Machine-learning estimates, not calculations

When Cmcm VB(010) on P42/mnm CrO2(101) is calculated with estimated r2SCAN+rVV10, the work of separation (WoS) is 3.98 J/m2.
We ran estimated r2SCAN+rVV10 on cubic InP(110)/C-type Pr2O3(110) and found that its work of separation (WoS) is 1.28 J/m2.
When B2 HoRh(110)/rhombohedral KNdTe2(0001) is calculated with estimated r2SCAN+rVV10 (remark: this method failed a lab check: work of separation), the work of separation (WoS) is 0.31 J/m2.
We ran estimated r2SCAN+rVV10 on hexagonal Ru(0001)/cubic ZnS(110) (remark: this method failed a lab check: work of separation) and found that its work of separation (WoS) is 1.86 J/m2.
When R-3m PtCoO2(01-12) on P6/mmm SrAg5(10-10) is calculated with estimated r2SCAN+rVV10, the work of separation (WoS) is 2.08 J/m2.
We ran estimated r2SCAN+rVV10 on hexagonal LiPd(0001)/orthorhombic SrCO3(100) (remark: this method failed a lab check: work of separation) and found that its work of separation (WoS) is 0.92 J/m2.
When orthorhombic BaI2(100)/orthorhombic Ge2ON2(110) is calculated with estimated r2SCAN+rVV10, the work of separation (WoS) is 0.73 J/m2.
We ran estimated r2SCAN+rVV10 on cubic Ir3Ge7(100)/rock-salt TbAs(100) and found that its work of separation (WoS) is 1.33 J/m2.
When β-Mo2N(100)/trigonal Sc2C(0001) is calculated with estimated r2SCAN+rVV10, the work of separation (WoS) is 3.59 J/m2.
We ran estimated r2SCAN+rVV10 on Ag(001)/KCl(001) (remark: this method failed a lab check: a work of adhesion's change between two substrates) and found that its interfacial cleavage energy is 0.36 J/m2.
We ran estimated r2SCAN+rVV10 on rock-salt TbAs(100)/orthorhombic Zr3AlN(001) and found that its work of separation (WoS) is 2.04 J/m2.
We ran estimated r2SCAN+rVV10 on La(111)/Ta-terminated Ta2N(0001) (remark: this method has passed no lab check, and failed one on pairs that react) and found that its interfacial cleavage energy is 3.21 J/m2.